At the ML-DFT-HSE06 level, P vacancy in CuP10 (space group P-1) (remark: further charges may be stable) shows a transition level ε(0/-) measured from the VBM of 0.64 eV.

At the ML-DFT-HSE06 level, F on O's site in Ba2SnO4 (space group I4/mmm) (remark: further charges may be stable) shows a transition level ε(0/-) measured from the VBM of 3.98 eV.

According to ML-r²SCAN+rVV10 with HSE06 band edges, v<sub>P</sub> in GeP<sub>2</sub>Se<sub>4</sub> (space group Cc) (remark: further charges may be stable) has a transition level ε(0/-) measured from the VBM of 0.71 eV.

At the ML-r²SCAN with HSE06 band edges level, v<sub>Pu</sub> in In<sub>2</sub>Pu<sub>2</sub>O<sub>7</sub> (space group C2/m) (remark: further charges may be stable) shows a transition level ε(0/-) measured from the VBM of 1.06 eV.

At the ML-r²SCAN with HSE06 band edges level, Mg<sub>Al</sub> in HgAl<sub>4</sub>P<sub>4</sub>S (space group R3m) (remark: further charges may be stable) shows a transition level ε(0/-) measured from the VBM of 0.23 eV.

At the ML-r²SCAN+rVV10 with HSE06 band edges level, Bi on Te's site in Bi2Te3 (space group C2/m) (remark: further charges may be stable) shows a transition level ε(0/-) measured from the VBM of 0.20 eV.

At the ML-DFT-r2SCAN level, v<sub>Mg</sub> in MgS (space group Fm-3m) (remark: further charges may be stable) shows a transition level ε(0/-) measured from the VBM of 0.75 eV.

According to ML-DFT-HSE06, Hf<sub>Si</sub> in Hf<sub>2</sub>SiN<sub>4</sub> (space group P2<sub>1</sub>/c) (remark: further charges may be stable) has a transition level ε(0/-) measured from the VBM of 3.15 eV.